PuZn<sub>3</sub>; ML-estimated volume per atom; 18.79 Å³